Read every value below as a machine-learned estimate of what the stated method would give, not as a calculation or measurement. Some random noise has been added.

Applied to hydrogen at the germanium position adjacent to an interstitial nickel atom (H_Ge–Niᵢ) in zinc-blende Si₀.₅Ge₀.₅ (ordered alloy structure), estimated HSE gives the binding energy (positive if they attract) (between neutral defects) as 3.06 eV.
We report the estimated r²SCAN work of separation for an interface holding 4.2 N atoms per square nanometre between Pt(111) and TiSi-ended Ti$_5$Si$_3$(0001) (remark: not checked against measurements) as about 3.92 J/m^2.
With exchange and correlation described by estimated HSE, the incremental interstitial binding energy for Nb at an interstitial site attached to a dopant-vacancy complex of composition B3V in Si (remark: all defects neutral) is 4.03 eV.
Modelling the As_Si substitutional defect placed at the HfOs-on-Si(110) interface (remark: an idealized interface) with estimated r²SCAN, one finds that the segregation energy per atom (most stable interface position minus a position inside the semiconductor) is about -0.9 eV.
The estimated r²SCAN result for the segregation energy (best interface site versus semiconductor bulk, negative values favour pile-up) of an interstitial Li atom at the plane of contact between ScAg and Si(110) (remark: an idealized interface) is 0.0 eV.
With exchange and correlation described by estimated r2SCAN+rVV10, the relaxed separation energy per unit area for Ca(111) bonded to N-ended Ta$_2$N(11$\bar{2}$1) with 9.8e14 C atoms per square centimetre in between (remark: this method has passed no lab check, and failed one on pairs that react) is 1.0 J/m^2.
Q: What is the estimated r2SCAN+rVV10 separation energy per unit area (after relaxation, impurity kept on the side that minimizes the energy) for an interface holding 0.87 ML of F between Pt(111) and ZnO(10$\bar{1}$0) (remark: this method failed a lab check: a work of adhesion's change between two substrates)? A: 1.8 J/m^2.
Modelling a film of W(110) on LaScO$_3$(100) with a sheet density of 9.8e14 N atoms per cm² at the interface (remark: not checked against measurements) with estimated r²SCAN, one finds that the relaxed work of separation (cost per unit area of detaching the film, with the impurity on the more favourable face) is about 1.55 J/m^2.
If estimated HSE is used for As on N's site next to C on O's site in Si2N2O (Cmc21), the resulting Eb (energy cost of separating the pair) for neutral defects is 0.25 eV.
The estimated HSE result for the complex binding energy (energy released on pairing) for neutral pair from neutral constituents of vanadium on Ge's site next to interstitial Co in zinc-blende SiGe (F-43m, an ordered alloy) is about 1.2 eV.
